HRuF<sub>6</sub> (#2) was studied in ML-r2SCAN and HSE06, where its clamped-ion dielectric permittivity ε(∞) equals 2.56.

La2CoSnO6 (Pn-3m) was studied in ML-r2SCAN+U (remark: without LO-TO splitting), where its highest Γ-point phonon frequency equals 685 1/cm.

silver aluminum fluoride (Ag<sub>3</sub>Al<sub>2</sub>F<sub>9</sub>) (#1) was studied in ML-HSE06, where its clamped-ion dielectric permittivity ε(∞) equals 2.38.

Within ML-r2SCAN, MgIr3 (Cmmm) is found to have an estimated bandgap energy of 0.00 eV.

Within ML-r2SCAN+rVV10, Ce(111) on a BaO-terminated cubic perovskite-type BaTiO<sub>3</sub>(001) substrate (remark: this method failed a lab check) is found to have a work of separation of 1.02 J/m².

Ca<sub>4</sub>FeSb<sub>6</sub>S<sub>14</sub> (#14) was studied in ML-HSE06, where its estimated bandgap energy equals 1.93 eV.

Within ML-r2SCAN with HSE06 band edges, La<sub>2</sub>Sb/β-Ga<sub>2</sub>O<sub>3</sub>(100) (remark: this method failed a lab check) is found to have a barrier height Φ<sub>Bn</sub> of 0.04 eV.

amorphous HfO<sub>2</sub> with a largely disordered Cr<sub>3</sub>Zr overlayer was studied in ML-r2SCAN (remark: a learned potential made the glass; this method failed a lab check), where its effective work function equals 3.65 eV.

Within ML-HSE06, an O atom occupying a N lattice site (ON) in scandium tungsten nitride (ScWN<sub>3</sub>) (#161) (remark: further charges may be stable) is found to have a transition level ε(+1/0) measured from the VBM of 2.45 eV.

a BaZr<sub>0.25</sub>Ti<sub>0.75</sub>O<sub>3</sub>/Ba<sub>0.5</sub>Ca<sub>0.5</sub>Zr<sub>0.75</sub>Ge<sub>0.25</sub>O<sub>3</sub> heterostructure, pseudomorphic on Ba<sub>0.5</sub>Pb<sub>0.5</sub>HfO<sub>3</sub>(001) was studied in an ML model of a dielectric-dependent hybrid + SOC (remark: this method failed a lab check), where its electron barrier from BaZr<sub>0.25</sub>Ti<sub>0.75</sub>O<sub>3</sub> into Ba<sub>0.5</sub>Ca<sub>0.5</sub>Zr<sub>0.75</sub>Ge<sub>0.25</sub>O<sub>3</sub> equals 1.85 eV.

Within ML-r2SCAN, Ca<sub>4</sub>Cu<sub>3</sub>Sn<sub>2</sub>Au<sub>3</sub> intermetallic (#69) is found to have a G-modulus of 25.6 GPa.

Within ML-HSE06, a (021)-oriented surface of Eu(CO<sub>3</sub>)F (#5) (from the bulk band edges) is found to have a valence band maximum below the vacuum level of 8.40 eV.

a SiO<sub>2</sub>(100) (P4<sub>1</sub>2<sub>1</sub>2)/ScNiBi(110) (F-43m) heterostructure was studied in ML-r2SCAN+rVV10 with HSE06 band edges, where its hole barrier from SiO<sub>2</sub> into ScNiBi equals -4.70 eV.

LiAsSeS (#9) (temperature: 300) was studied in ML-r2SCAN+rVV10, where its Tr(κ<sub>L</sub>)/3 of the isotopically pure material at 300 K (BTE, r2SCAN functional) equals 2.11 W/(m·K).

Within ML-r2SCAN+D3, melt-quenched amorphous Se<sub>74</sub>Ga<sub>12</sub>Ge<sub>8</sub>Si<sub>6</sub> (remark: a learned potential made the glass) is found to have a ΔE<sub>f</sub> of -0.25 eV/atom.

Within ML-r2SCAN+rVV10, francium indium bromide (Fr<sub>2</sub>InBr<sub>5</sub>) (#107) is found to have an effective mass of holes of 2.64 m₀.

Within ML-r2SCAN, magnesium gold antimonide (Mg<sub>2</sub>Au<sub>8</sub>Sb) (#12) is found to have a ħω_p (r²SCAN) of 5.37 eV.

Within ML-r2SCAN, the (100) surface of Sr2GeO4 (Fddd) (from the bulk band edges) is found to have a valence band maximum below the vacuum level of 6.35 eV.

melt-quenched amorphous Sb<sub>37</sub>As<sub>37</sub>S<sub>23</sub>Si<sub>3</sub> was studied in an ML model of a learned potential, where its ρ equals 4.83 g/cc.

barium rhodium fluoride (BaRh<sub>2</sub>F<sub>11</sub>) (#45) was studied in ML-r2SCAN+rVV10, where its estimated bandgap energy equals 0.04 eV.

H2BOF3·H2O (P21/c) was studied in ML-r2SCAN+rVV10, where its estimated bandgap energy equals 7.71 eV.

cesium dysprosium selenide (CsDySe<sub>2</sub>) (#194) was studied in ML-r2SCAN+rVV10 (remark: 4f levels left out), where its estimated bandgap energy equals 2.19 eV.

Within ML-r2SCAN+rVV10, HgInAlSe4 (I-4) is found to have an estimated bandgap energy of 1.45 eV.

A Hg vacancy (VHg) in Mg<sub>2</sub>Hg<sub>2</sub>GeS<sub>6</sub> (#2) was studied in ML-DD-RSH-CAM (remark: further charges may be stable), where its acceptor ionization energy (0/−1) equals 1.47 eV.